Q: What does ML-r2SCAN meta-GGA give for orthorhombic calcium palladium cobalt arsenide (Ca₂Pd₃CoAs₄) (#38) (remark: probably metallic, and in good metals electrons carry most of the heat)?
A: The κph,min is 0.684 W/m-K.

Task: estimate the ML-r2SCAN meta-GGA result for tetragonal ordered BaAg₂Zn₁.₅Cd₀.₅ (#115) (remark: probably metallic, and in good metals electrons carry most of the heat).
Answer: κph,min 0.366 W/m-K

Task: estimate the ML-r2SCAN meta-GGA result for tetragonal intermetallic Fe₂Co₅Ni₅ (#123) (remark: probably metallic, and in good metals electrons carry most of the heat).
Answer: κph,min 1.44 W/m-K

Q: What does ML-r2SCAN meta-GGA give for Ba2Zr (Fmmm) (remark: probably metallic, and in good metals electrons carry most of the heat)?
A: The κph,min is 0.225 W/m-K.

Task: estimate the ML-r²SCAN+U result for layered perovskite potassium tetrafluoronickelate(II).
Answer: κph,min 0.99 W/m-K

Task: estimate the ML-r2SCAN meta-GGA result for LaMn3C (R-3m) (remark: probably metallic, and in good metals electrons carry most of the heat).
Answer: κph,min 0.94 W/m-K

Task: estimate the ML-r²SCAN+rVV10 result for triclinic Ti₂H₁₆N₄O₁₈P₂U₂ (#2).
Answer: κph,min 1.00 W/m-K

Q: What does ML-r2SCAN meta-GGA give for tetragonal manganese iron tin phosphide (Mn₂Fe₄SnP₉) (#123) (remark: probably metallic, and in good metals electrons carry most of the heat)?
A: The κph,min is 1.54 W/m-K.

Q: What does ML-r2SCAN meta-GGA give for triclinic intermetallic Sr₅NbFe₂Pt₂ (#2) (remark: probably metallic, and in good metals electrons carry most of the heat)?
A: The κph,min is 0.363 W/m-K.

Q: What does ML-r²SCAN+rVV10 give for rhombohedral CaInPS (#160)?
A: The κph,min is 0.702 W/m-K.

Task: estimate the ML-r2SCAN meta-GGA result for monoclinic intermetallic ScCu₄Al (#10) (remark: probably metallic, and in good metals electrons carry most of the heat).
Answer: κph,min 1.10 W/m-K

Q: What does ML-r2SCAN meta-GGA give for YCu3Al9 (P-62m) (remark: probably metallic, and in good metals electrons carry most of the heat)?
A: The κph,min is 1.15 W/m-K.

Q: What does ML-r2SCAN meta-GGA give for monoclinic As₅Pt₂O₁₂ (#12) (remark: probably metallic, and in good metals electrons carry most of the heat)?
A: The κph,min is 0.741 W/m-K.

Task: estimate the ML-r2SCAN meta-GGA result for monoclinic strontium tantalum germanide (SrTa₅Ge₅) (#12) (remark: probably metallic, and in good metals electrons carry most of the heat).
Answer: κph,min 0.827 W/m-K

Q: What does ML-r2SCAN meta-GGA give for ScTi5Co6 (C2/m) (remark: probably metallic, and in good metals electrons carry most of the heat)?
A: The κph,min is 1.32 W/m-K.

Q: What does ML-r2SCAN meta-GGA give for Sc4AuAlC2 (P-6m2) (remark: probably metallic, and in good metals electrons carry most of the heat)?
A: The κph,min is 1.02 W/m-K.

Q: What does ML-r2SCAN meta-GGA give for triclinic KGaAs₂O₇ (#2)?
A: The κph,min is 1.07 W/m-K.

Task: estimate the ML-r²SCAN+rVV10 result for orthorhombic Sr₂SiS₄ (#62).
Answer: κph,min 0.563 W/m-K

Task: estimate the ML-r2SCAN meta-GGA result for Ca2Au3InAl4 (P-4m2) (remark: probably metallic, and in good metals electrons carry most of the heat).
Answer: κph,min 0.599 W/m-K

Q: What does ML-r2SCAN meta-GGA give for PbFeB (P-62m) (remark: probably metallic, and in good metals electrons carry most of the heat)?
A: The κph,min is 0.664 W/m-K.

Task: estimate the ML-r2SCAN meta-GGA result for orthorhombic nickel iridium oxide (NiIrO₄) (#30) (remark: probably metallic, and in good metals electrons carry most of the heat).
Answer: κph,min 1.51 W/m-K

Q: What does ML-r2SCAN meta-GGA give for Y5In4Al (P4/mmm) (remark: probably metallic, and in good metals electrons carry most of the heat)?
A: The κph,min is 0.519 W/m-K.

Task: estimate the ML-r²SCAN+U result for monoclinic sodium magnesium oxide (Na₃Mg₂O₈) (#12).
Answer: κph,min 1.31 W/m-K

Task: estimate the ML-r2SCAN meta-GGA result for monoclinic SrZr₃Zn₂Sn₄Au₄ (#12) (remark: probably metallic, and in good metals electrons carry most of the heat).
Answer: κph,min 0.576 W/m-K